Estimated by a model fitted to DFT

| compound | functional | remark | ideal work of separation (W_sep) [J m⁻²] |
|---|---|---|---|
| Fm-3m DyH2(110)/F-43m SiC(110) stack | estimated r2SCAN+rVV10 | this method failed a lab check: work of separation | 2.4 |